Learned estimates of DFT results for possibly hypothetical materials (not calculations):

La4GaAsTe2 (P2/m) was studied in ML-r²SCAN+rVV10, where its plasma frequency equals 1.7 eV.